Rough figures, taken from calculations and perturbed at random

Task: estimate the approximate HSE result for a complex of nitrogen incorporated on the oxygen sublattice and a lanthanum vacancy in rhombohedral perovskite LaAlO3.
Answer: transition level (3-/4-) below Ec 2.49 eV

Q: What does approximate HSE give for a complex of carbon incorporated on the aluminum sublattice and germanium incorporated on the aluminum sublattice in alpha-Al2O3 (remark: C_Al–Ge_Al(-6) has rearranged away from the named sites; some electrons of C_Al–Ge_Al(-6) may be the host's own; C_Al–Ge_Al(-6) may not be converged; the host may rearrange around C_Al(-3); some electrons of Ge_Al(-3) may be the host's own)?
A: The complex binding energy for C_{Al}^3- + Ge_{Al}^3- ⇌ (C_{Al}-Ge_{Al})^6- (energy released on pairing) is 1.74 eV.

Q: What does approximate HSE give for a complex of barium incorporated on the hafnium sublattice and tungsten incorporated on the hafnium sublattice in m-HfO2 (remark: some electrons of Ba_Hf–W_Hf(-3) may be the host's own)?
A: The complex binding energy for Ba_{Hf}^2- + W_{Hf}^- ⇌ (Ba_{Hf}-W_{Hf})^3- (energy released on pairing) is -0.42 eV.

Q: What does approximate HSE give for a complex of gallium incorporated on the germanium sublattice and interstitial hydrogen in rutile GeO2 (space group P4_2/mnm, tetragonal)?
A: The complex binding energy for neutral pair from neutral constituents (energy released on pairing) is 4.39 eV.

Q: What does approximate HSE give for Mg on In's site next to Mg on In's site in bixbyite In2O3 (space group Ia-3)?
A: The complex binding energy for Mg_{In}^- + Mg_{In}^- ⇌ (Mg_{In}-Mg_{In})^2- (energy released on pairing) is -0.41 eV.

Q: What does approximate HSE give for B on Ge's site next to B on Si's site in zinc-blende SiGe (space group F-43m) (an ordered alloy) (remark: B_Si(-1) can rearrange into a lower defect)?
A: The complex binding energy for Fermi level at the conduction band minimum (energy released on pairing) is -1.11 eV.

Task: estimate the approximate HSE result for a complex of carbon incorporated on the gallium sublattice and oxygen incorporated on the nitrogen sublattice in wurtzite GaN.
Answer: complex binding energy for Fermi level at the conduction band minimum (energy released on pairing) 1.27 eV

Task: estimate the approximate HSE result for Zr on Ga's site next to interstitial O in β-Ga2O3 (space group C2/m).
Answer: transition level (+/-) above Ev 2.14 eV

Q: What does approximate HSE give for Al on Si's site next to Sn on Si's site in α-quartz SiO2 (space group P3221) (remark: some electrons of Al_Si–Sn_Si(-2) may be the host's own)?
A: The complex binding energy for Al_{Si}^- + Sn_{Si}^- ⇌ (Al_{Si}-Sn_{Si})^2- (energy released on pairing) is -0.97 eV.

Q: What does approximate r²SCAN give for V_{Ru}-mediated Al_{Ru} diffusion in hcp Ru (space group P6_3/mmc, hexagonal)?
A: The energy barrier for three-dimensional migration is 1.84 eV.

Q: What does approximate HSE give for a complex of a carbon-on-silicon antisite and a silicon vacancy in 4H-SiC (space group P6_3mc, hexagonal) (remark: C_Si–v_Si can rearrange into a lower defect; v_Si can rearrange into a lower defect)?
A: The complex binding energy for C_{Si}^0 + V_{Si}^0 ⇌ (C_{Si}-V_{Si})^0 (energy released on pairing) is 0.69 eV.

Task: estimate the approximate HSE result for a complex of silicon incorporated on the indium sublattice and an indium vacancy in CuAu-I ordered InGaAs2 (space group P-4m2, tetragonal) (compositionally ordered alloy) (remark: v_In can rearrange into a lower defect).
Answer: complex binding energy for Fermi level at the valence band maximum (energy released on pairing) 0.41 eV